CdAgNa2F8 (space group No. 2)
functional: ML-DFT (r2SCAN)
electron band mass: 14.3 m_0

Ra2CaAs2O8 (space group No. 166)
functional: ML-DFT (r2SCAN)
electron band mass: 0.39 m_0

MnAsO3F·2H2O (space group No. 2)
functional: ML-r2SCAN+U+rVV10
electron band mass: 0.49 m_0

Cd(BF4)F (space group C2/c)
functional: ML-DFT (r2SCAN)
electron band mass: 0.69 m_0

Hg2Rb3K9Te6S2 (space group No. 186)
functional: ML-r2SCAN+rVV10
electron band mass: 0.33 m_0

Sn2Cu4Lu2Ba3Se12 (space group No. 2)
functional: ML-r2SCAN+rVV10
electron band mass: 0.43 m_0

Y7La2O14 (space group No. 1)
functional: ML-r2SCAN+rVV10
electron band mass: 10.8 m_0

BiNa2K (space group No. 225)
functional: ML-r2SCAN+rVV10
electron band mass: 0.082 m_0

Bi15Zr16AsO56 (space group R-3m)
functional: ML-DFT (r2SCAN)
electron band mass: 1.05 m_0

Ca3La3NpN8 (space group R-3m)
functional: ML-DFT (r2SCAN)
electron band mass: 2.58 m_0

Sr6Te3SeS2 (space group No. 12)
functional: ML-r2SCAN+rVV10
electron band mass: 0.39 m_0

ScSmSiO5 (space group No. 15)
functional: ML-DFT (r2SCAN)
electron band mass: 1.85 m_0

GaGeS (space group No. 166)
functional: ML-HSE06 with spin-orbit coupling where it matters, over all directions
electron band mass: 0.177 m_0

In2ScKI6 (space group No. 148)
functional: ML-r2SCAN+rVV10
electron band mass: 3.0 m_0

CuNdLi2OSeS (space group No. 59)
functional: ML-r2SCAN+rVV10
electron band mass: 0.73 m_0

CaTiS3O12 (space group No. 161)
functional: ML-r2SCAN+U
electron band mass: 7.4 m_0

Ag15CuAl3SbS15 (space group No. 15)
functional: ML-r2SCAN+rVV10
electron band mass: 0.38 m_0

Rb2SeO3 (space group No. 164)
functional: ML-DFT (r2SCAN)
electron band mass: 1.81 m_0

BaSb2F8 (space group C2/m)
functional: ML-r2SCAN+rVV10
electron band mass: 1.29 m_0

MgZn5Ti12O30 (space group P1)
functional: ML-DFT (r2SCAN)
electron band mass: 5.3 m_0

TiNaPSe5 (space group No. 12)
functional: ML-r2SCAN+rVV10
electron band mass: 1.33 m_0

Co2Pr2O7 (space group No. 227)
functional: ML-r2SCAN+U
electron band mass: 1.02 m_0

LaCo(CO3)2 (space group R-3)
functional: ML-r2SCAN+U
electron band mass: 9.8 m_0

MgNpBeS4 (space group P-4m2)
functional: ML-DFT (r2SCAN)
electron band mass: 6.7 m_0